Rough figures, taken from calculations and perturbed at random

We ran approximate HSE06 on the interstitial N atom carrying total charge -1 in zinc-blende ZnS and found that its rate-limiting migration barrier (in all three dimensions) is 1.65 eV.
When a C_Al substitution next to a missing Al atom in α-Al2O3 is calculated with approximate HSE06 (remark: v_Al can rearrange into a lower defect), the binding energy with pair and constituents neutral is 5.46 eV.
We ran approximate HSE06 on Cr(i), q = +2 in LaAlO3 (space group R-3c) (rhombohedral, unpaired electrons: 4) and found that its activation energy for migration (in all three dimensions) is 2.11 eV.
We ran approximate HSE06 on the C_Si-Cu_i pair in quartz (SiO2) (space group P3221) (remark: C_Si–Cu_i(-2) can rearrange into a lower defect; the host may rearrange around C_Si–Cu_i(-2); some electrons of C_Si–Cu_i(-2) may be the host's own; C_Si–Cu_i(-3) can rearrange into a lower defect; the host may rearrange around C_Si–Cu_i(-3); some electrons of C_Si–Cu_i(-3) may be the host's own; C_Si–Cu_i(-3) may not be converged; C_Si–Cu_i can rearrange into a lower defect) and found that its -2/-3 charge-state transition energy above the VBM is 7.86 eV.
We ran approximate HSE06 on the C-on-O substitution immediately neighbouring the V_O defect in bixbyite In2O3 (remark: the host may rearrange around C_O–v_O(+4)) and found that its pair binding energy (C_O(+2) + v_O(+2) → C_O–v_O(+4)) is -0.15 eV.
When Mg on Si's site next to S on C's site in 4H-SiC (space group P63mc) is calculated with approximate HSE06, the binding energy when E_F lies at the valence band's top is 0.69 eV.
We ran approximate HSE06 on the Ti_Hf-V_Hf complex in monoclinic HfO2 (remark: the host may rearrange around Ti_Hf–v_Hf(-1); the host may rearrange around Ti_Hf–v_Hf(-2); Ti_Hf–v_Hf can rearrange into a lower defect) and found that its ε(-1/-2) referenced to the valence band edge is 1.83 eV.
We ran approximate r2SCAN on migration of interstitial P in HfSiO4 (space group I41/amd) (zircon-type, charge +5) (remark: r2SCAN's barrier changed by -0.31 eV from the smaller supercell to the larger, so it may not be converged in the cell's size; In r2SCAN a form with the displaced host atom further from the guest, or the host further rearranged, lies up to 0.6 eV below the lowest compact form) and found that its diffusion barrier (along [0 0 1]) is 1.67 eV.